Rough figures, taken from calculations and perturbed at random.

Here the minimum segregation energy for a solid solution of gallium in silver at a temperature of 900 K is given by approximate r²SCAN as about -0.28 eV.
The predicted valence band step from the top layer to the bottom layer for 1L-ZrS3/1L-Cu2WS4 (remark: this method failed a lab check: barrier for holes), using approximate r2SCAN+rVV10 with HSE06 band edges, is about 0.1 eV.
Property: ΔE_m for 3D migration; system: interstitial Cr diffusion in ordered zinc-blende Si0.5Ge0.5 (q = +1, unpaired electrons: 5); approximate HSE06 value: 0.79 eV.
With exchange and correlation described by approximate r²SCAN, the metastable (-/0) defect level above the top of the valence band for a Sb monovacancy (V_Sb) in gallium antimonide (remark: v_Sb(-1) can rearrange into a lower defect; v_Sb can rearrange into a lower defect) is about -0.27 eV.
The predicted (2-/0) defect level above the top of the valence band for a Hf–Ge defect pair (Hf_Si–Ge_Si) in beta-silicon nitride, using approximate HSE06, is about 4.58 eV.
Checked the approximate HSE06 + SOC conduction band step from the first layer to the second layer for the interface of AlxGa1−xAs (x = 0.8125) with GaP1−xSbx (x = 0.3125), (001) orientation, at the in-plane lattice constant of GaAs and got 0.09 eV.
According to approximate HSE06, the binding energy of the complex for neutral pair from neutral constituents (> 0 is attractive) for a Si–Ag defect pair (Si_Zn–Ag_Zn) in zinc oxide equals 2.70 eV.
With approximate r2SCAN (VASP, unrelaxed), the impurity segregation energy from the bulk for Se substituting for Ge in atomic layer 1 (site 7, coordinated by 3 Ti, 2 Ge and 1 Si) in wide sample 3 of the interface between Si0.5Ge0.5 and amorphous Ti0.50(Si,Ge)0.50 is -2.15 eV.
The approximate r²SCAN number for the partitioning energy (bulk In0.5Ga0.5As minus bulk InP) of Al in place of Ga or In at the interface of In0.5Ga0.5As on InP(001) (1.43×10¹⁴ per cm²) is about 0.2 eV.
For the interface of In0.4375Al0.0625Ga0.5P with In0.3125Al0.6875As0.1875P0.8125, (110) orientation, at the in-plane lattice constant of GaAs, we find the approximate HSE06 + SOC conduction band step from the first layer to the second layer to be about -0.26 eV.
In the approximate HSE06 description of a Zr–Sn defect pair (Zr_Si–Sn_Si) in α-quartz silica (P3221), the binding energy of the complex for neutral pair from neutral constituents (> 0 is attractive) is about -0.1 eV.
Next is a vacancy–Si defect pair (V_Al–Si_Al) in aluminum arsenide (remark: Si_Al–v_Al can rearrange into a lower defect; v_Al can rearrange into a lower defect), where approximate HSE06 puts the binding energy of the complex for E_F at the CBM (> 0 is attractive) at 1.4 eV.
At the approximate HSE06 level, the binding energy of the complex for (Ca_Ga-Ga_i)²⁺ from Ca_Ga⁻ + Ga_i³⁺ (> 0 is attractive) for a Ga–Ca defect pair (Ga_i–Ca_Ga) in gallium nitride is about 3.2 eV.
Within approximate r²SCAN, the E_m (3D, upper bound) for interstitial Pt diffusion in zircon-type ZrSiO4 (q = 0) comes to about 2.6 eV.
